Surrogate-model predictions

Fm-3m AgBr(100) on Cmcm Sr3Sn2O7(100) / ML-r²SCAN+rVV10 / interfacial work of separation: 0.97 J/m2
tetragonal TaMoN(001) with a tetragonal Zr2Si(211) overlayer / ML-r²SCAN+rVV10 / interfacial work of separation: 2.58 J/m2
monoclinic TaSb2(10-1) with a cubic LaPt2(111) overlayer / ML-r²SCAN+rVV10 / interfacial work of separation: 2.32 J/m2
P63/mcm Zr5Al3C(0001) on P-3m1 MgI2(0001) / ML-r²SCAN+rVV10 (remark: this method failed a lab check: work of separation) / interfacial work of separation: 0.47 J/m2
Pnnm CuSe2(010) on Fm-3m ZrN(100) / ML-r²SCAN+rVV10 / interfacial work of separation: 1.61 J/m2
α-W(100) with a β′-NbRu(110) overlayer / ML-r²SCAN+rVV10 / interfacial work of separation: 5.76 J/m2
orthorhombic Cr3C2(001) with a rock-salt GdSb(100) overlayer / ML-r²SCAN+rVV10 / interfacial work of separation: 2.77 J/m2
I41/amd Sn(101) on P63/mmc Ti(10-10) / ML-r²SCAN+rVV10 / interfacial work of separation: 3.05 J/m2
orthorhombic RuGa2(010) with a rhombohedral BaNiF6(11-20) overlayer / ML-r²SCAN+rVV10 / interfacial work of separation: 2.35 J/m2
PbFCl-type LaSF(001) with a tetragonal FePt(001) overlayer / ML-r²SCAN+rVV10 (remark: this method failed a lab check: work of separation) / interfacial work of separation: 2.03 J/m2
D03 LaMg3(100) with a hexagonal Zr(10-10) overlayer / ML-r²SCAN+rVV10 / interfacial work of separation: 2.29 J/m2
rhombohedral Bi4Se3(0001) with a hexagonal Sr(0001) overlayer / ML-r²SCAN+rVV10 / interfacial work of separation: 1.61 J/m2
rhombohedral Sb2Te2Se(0001) with a cubic Cs2SnCl6(111) overlayer / ML-r²SCAN+rVV10 / interfacial work of separation: 0.23 J/m2
chalcopyrite CaGeN2(110) with a face-centered cubic Ni(111) overlayer / ML-r²SCAN+rVV10 (remark: this method failed a lab check: work of separation) / interfacial work of separation: 2.08 J/m2
cubic KCl(100) with a tetragonal Y2Ge2O7(001) overlayer / ML-r²SCAN+rVV10 / interfacial work of separation: 0.44 J/m2
cubic CaF2(110) with a hexagonal Re(0001) overlayer / ML-r²SCAN+rVV10 (remark: this method failed a lab check: work of separation) / interfacial work of separation: 0.54 J/m2
I4/mcm Mo2B(211) on Pm-3m KMgF3(100) / ML-r²SCAN+rVV10 (remark: this method failed a lab check: work of separation) / interfacial work of separation: 0.69 J/m2
rock-salt GdSb(100) with a C15 NdMg2(100) overlayer / ML-r²SCAN+rVV10 / interfacial work of separation: 1.89 J/m2
R-3m MoB2(10-14) on I-42d CdGeAs2(100) / ML-r²SCAN+rVV10 (remark: this method failed a lab check: work of separation) / interfacial work of separation: 1.68 J/m2
cubic AlP(110) with a cubic LaS(100) overlayer / ML-r²SCAN+rVV10 (remark: this method failed a lab check: work of separation) / interfacial work of separation: 0.9 J/m2
hexagonal YCu5(0001) with a tetragonal Ta2Se(001) overlayer / ML-r²SCAN+rVV10 / interfacial work of separation: 1.29 J/m2
hexagonal Tm(10-10) with an orthorhombic Ni2Ge(100) overlayer / ML-r²SCAN+rVV10 / interfacial work of separation: 3.59 J/m2
TiAl(101)/Ti-terminated Ti3AlC2(0001) (312 MAX type) interface / ML-r²SCAN+rVV10 (remark: this method has passed no lab check, and failed one on pairs that react) / interfacial work of separation: 3.92 J/m2
Pt(001)/Ti-terminated Ti5Si3(10−11) (Mn5Si3 type) interface / ML-r²SCAN+rVV10 (remark: this method has passed no lab check, and failed one on pairs that react) / interfacial work of separation: 5.72 J/m2
Sc(0001) on WSi2(001) (molybdenum disilicide structure) / ML-r²SCAN+rVV10 (remark: this method has passed no lab check, and failed one on pairs that react) / interfacial work of separation: 3.97 J/m2
orthorhombic Co2Si(101) with a cubic NbN(100) overlayer / ML-r²SCAN+rVV10 / interfacial work of separation: 3.27 J/m2
cubic TmMg(110) with a cubic CoSi(110) overlayer / ML-r²SCAN+rVV10 / interfacial work of separation: 3.25 J/m2
orthorhombic CaTi2O4(001) with a tetragonal WSi2(001) overlayer / ML-r²SCAN+rVV10 / interfacial work of separation: 2.17 J/m2
orthorhombic Ir3Si4(100) with a L21 Co2MnGe(100) overlayer / ML-r²SCAN+rVV10 / interfacial work of separation: 4.45 J/m2
cubic HfRu(110) with a hexagonal Ru7B3(10-10) overlayer / ML-r²SCAN+rVV10 / interfacial work of separation: 4.85 J/m2
tetragonal SrS2(112) with a half-Heusler LiAlGe(110) overlayer / ML-r²SCAN+rVV10 / interfacial work of separation: 1.11 J/m2
Pnnm RuP2(101) on F-43m CdSe(110) / ML-r²SCAN+rVV10 / interfacial work of separation: 0.98 J/m2